ML-r²SCAN+rVV10 predicts that a dilute Ir solute in Bi (R-3m) has a heat of solution with respect to the pure elemental solute of 1.92 eV.

ML-r²SCAN gives Ir as a dilute alloying solute in bcc W a heat of solution with respect to the pure elemental solute of 0.73 eV.

ML-r²SCAN+rVV10 predicts that the dilute point defect N_In in hexagonal In (P6_3/mmc) has a heat of solution with respect to the pure elemental solute of 2.11 eV.

ML-r²SCAN gives a dilute Co solute in Mg (I4/mmm) a heat of solution with respect to the pure elemental solute of 0.78 eV.

ML-r²SCAN predicts that a dilute Ge solute in Re (Im-3m) has a heat of solution with respect to the pure elemental solute of 0.52 eV.

ML-r²SCAN predicts that Cu as a dilute alloying solute in face-centered cubic Li has a heat of solution with respect to the pure elemental solute of 0.13 eV.

ML-r²SCAN predicts that Si as a dilute alloying solute in tetragonal Sn (I4_1/amd) has a heat of solution with respect to the pure elemental solute of 0.95 eV.

ML-r²SCAN gives a dilute Nb solute in Mo (Im-3m) a heat of solution with respect to the pure elemental solute of -0.48 eV.